YAgGe2S6 (C2/c), (110) surface
functional: ML-RPBE
DFT-RPBE adsorption energy E_ads of H: 0.42 eV

tetragonal NpO2(310) surface (P4_2/mnm)
functional: ML-BEEF-vdW, on RPBE's structures
E_ads of CO (BEEF-vdW): -0.37 eV